ML estimates.

According to ML-r²SCAN+rVV10 with HSE06 band edges, Te-site N (N_Te) in hexagonal AlGaTe2 [P6_3mc] (remark: further charges may be stable) has a transition level above valence band (0/-1) of 0.1 eV. At the ML-r2SCAN meta-GGA level, tetragonal In2OsZrHf [I4mm] shows a shear modulus of 55 GPa. At the ML-r²SCAN+rVV10 with HSE06 band edges level, I4/mmm Sr3Ti2O7(001) on P42/mnm MgH2(101) shows a valence offset (film less substrate) of -0.4 eV. At the ML-HSE06 with spin-orbit coupling where it matters, averaged at 300 K, over all directions level, tetragonal GaAu3BaS4 [P-4m2] shows a mean hole mass in HSE06 of 0.6 mₑ. At the ML-r²SCAN on a learned potential's paths level, interstitial Ru (Ru_i) diffusion in tetragonal InRu3As2 [P4/mmm] (path: the easiest) shows a migration barrier of 0.7 eV. At the ML-r2SCAN meta-GGA level, rhombohedral Sn2AgSi [R-3m] shows a bulk modulus of 66 GPa. At the ML-r2SCAN meta-GGA level, Zr2Ni3RhSn4 [P-4m2] shows a shear modulus of 35 GPa. According to an ML model of a dielectric-dependent hybrid+SOC, the La0.5Y0.5Al0.25Sc0.75O3–KSbO3 heterointerface, strained to SrSnO3 (001) (remark: this method failed a lab check) has a hole barrier from the first layer into the second of 0.2 eV. At the ML-HSE06 hybrid DFT level, Bi-site Pb (Pb_Bi) in orthorhombic BiSrO2Br [Cmcm] (remark: further charges may be stable) shows a transition level above valence band (+1/0) of 0.7 eV. At the ML model of a dielectric-dependent hybrid+SOC level, the SrTiO3–BaSnO3 heterointerface, strained to SrTiO3 (001) (remark: this method failed a lab check) shows a hole barrier from the first layer into the second of 0.9 eV. According to ML-r²SCAN+D4, orthorhombic CSe [Pnma] has a bulk modulus of 11 GPa. According to ML-r²SCAN+rVV10, amorphous Ge21S70Si9 (remark: a learned potential made the glass) has a Young's modulus of 12 GPa. According to ML-r2SCAN meta-GGA, the (001) surface of orthorhombic Cu4Si [Cmmm] has a surface energy of 1.4 J/m2. At the ML-r²SCAN+rVV10 level, GdYBr6 [C2] shows an electron effective mass of 13 m_e. At the ML-r2SCAN meta-GGA level, the (0001) surface of ZrRh6Ge6 [P6/mmm] shows a surface energy of 1.4 J/m2. At the ML-r2SCAN meta-GGA level, the neutral Cu vacancy (V_Cu) in orthorhombic Au5Ru3Pd4Ni15Cu [Cmc2_1] (μ_Cu at the Cu-rich limit) shows a formation energy of 1.1 eV.